Machine-learning estimates, not calculations

| formula | symmetry | case | method | remark | result |
|---|---|---|---|---|---|
| monoclinic HfO2 | #14 | defect pair of Li replacing Hf and S replacing O | ML-estimated HSE | - | association energy (Fermi energy at mid-gap, energy released on pairing) 1.52 eV |
| α-quartz GeO2 | #152 | diffusion of interstitial H, singly negative | estimated HSE | - | migration barrier 0.64 eV |
| ZnTe | - | diffusion of interstitial Ge, net charge 0 | estimated r²SCAN | - | migration barrier 0.59 eV |
| ZnS | F-43m | Co migration by the interstitial mechanism, zinc-blende, charge +1 | estimated r²SCAN | - | migration barrier 0.63 eV |
| rhombohedral LaAlO3 | R-3c | As on Al's site next to Sb on La's site | ML-estimated HSE | - | association energy (As_Al⁰ + Sb_La⁰ → (As_Al-Sb_La)⁰, energy released on pairing) 0.46 eV |
| InGaZnO4 | P2/m | vacancy of Ga next to a vacancy of Zn, an ordered alloy | ML-HSE | - | association energy (V_Ga²⁻ + V_Zn²⁻ → (V_Ga-V_Zn)⁴⁻, energy released on pairing) -0.74 eV |
| Si | - | vacancy-assisted diffusion of substitutional Sn on Si sites, doubly negative | surrogate HSE | - | migration barrier 1.59 eV |
| orthorhombic NiSi | #62 | vacancy-assisted diffusion of substitutional Mg on Si sites | ML-estimated r²SCAN | - | migration barrier 2 eV |
| zincblende BN | - | defect pair of P replacing B and interstitial C | surrogate HSE | shallow levels aren't counted | (-/2-) charge transition level above the VBM 5.7 eV |
| GaAs | - | defect pair of Ca replacing Ga and Ca replacing Ga | ML-estimated HSE | shallow levels aren't counted | (-/2-) charge transition level above the VBM 0.3 eV |
| alpha-Al2O3 | - | defect pair of Se replacing O and interstitial H | ML-HSE | - | association energy (Se_O⁺ + H_i⁺ → (Se_O-H_i)²⁺, energy released on pairing) -0.05 eV |
| monoclinic ZrO2 | #14 | defect pair of Fe replacing Zr and Ga replacing Zr | surrogate HSE | - | association energy (neutral defects, energy released on pairing) 0.61 eV |
| molybdenite (MoS2) | #194 | defect pair of Cl replacing S and O replacing S | ML-predicted HSE | - | association energy (neutral defects, energy released on pairing) 0.17 eV |
| zircon-type HfSiO4 | #141 | diffusion of interstitial Ag, doubly positive | estimated r²SCAN | - | migration barrier 0.28 eV |
| C-type Sc2O3 | - | defect pair of Ga replacing Sc and Mg replacing Sc | estimated HSE | - | association energy (Ga_Sc⁰ + Mg_Sc⁺ → (Ga_Sc-Mg_Sc)⁺, energy released on pairing) 0.44 eV |
| ZnO | - | defect pair of Al replacing Zn and Re replacing Zn | ML-estimated HSE | - | association energy (neutral defects, energy released on pairing) -0.5 eV |